# Predictions of a model fitted to DFT (not calculations)

Q: What does ML-r2SCAN with HSE06's shift give for a-(HfO$_2$)$_{0.61}$(MgO)$_{0.39}$ (remark: a learned potential made the glass; this method failed a lab check)?
A: The predicted Tauc-plot optical bandgap is 5.59 eV.

Task: estimate the ML-r2SCAN+rVV10 with HSE06 band edges result for Ge-site Fe ($\mathrm{Fe_{Ge}}$) in Ge$_8$Te$_7$Se [#160] (remark: further charges may be stable).
Answer: donor level (0/+1) above E$_v$ 0.03 eV

Task: estimate the ML-HSE06 + spin-orbit coupling result for the junction between AlP and Al$_{0.125}$Ga$_{0.875}$As$_{0.5625}$Sb$_{0.4375}$, (110) orientation, at the in-plane lattice constant of GaAs (remark: this method failed a lab check).
Answer: hole barrier from the first layer into the second layer -1.51 eV

Q: What does ML-DFT (PBEsol) give for TiSb [#194]?
A: The resistivity ρ at 300 K is 44.3 μΩ cm.

Task: estimate the ML-HSE06 + spin-orbit coupling result for In0.5625Al0.4375As0.0625P0.9375/Al0.25Ga0.75As0.625P0.375 on GaAs(001) (remark: this method failed a lab check).
Answer: hole barrier from the first layer into the second layer -0.39 eV

Q: What does ML-HSE06 hybrid DFT give for W$_3$Se$_4$S$_2$ [#38]?
A: The ε$_∞$ is 10.6.

Task: estimate the ML-r2SCAN meta-GGA result for Pd$_2$YSr$_6$ [#71].
Answer: plasma frequency ω$_p$ 1.82 eV

Q: What does ML-r2SCAN meta-GGA give for TiRe on diamond(111)?
A: The interface energy is 2.82 J/m2.

Q: What does ML-r2SCAN meta-GGA give for Au$_{35}$Rh$_{12}$PdGa$_4$Hf$_{14}$ [#215]?
A: The predicted E$_g$ is 0.00 eV.

Task: estimate the ML model of the study of adsorption in HSE06+D4 (starting from r2SCAN's structures) result for the (10-10) surface of Ti2AlN [P63/mmc].
Answer: energy change on hydrogen adsorption using the HSE06 hybrid functional with Grimme's D4 dispersion -0.95 eV

Q: What does ML-HSE06 hybrid DFT give for a-As$_{18}$Te$_{40}$Se$_{42}$ (remark: a learned potential made the glass)?
A: The predicted band gap (tail states excluded) is 1.53 eV.

Task: estimate the ML-r2SCAN with HSE06 band edges result for a B vacancy defect ($\mathrm{Vac_{B}}$) in SnMgB$_2$Te$_3$O$_3$ [#11] (remark: further charges may be stable).
Answer: donor level (0/+1) above E$_v$ 0.23 eV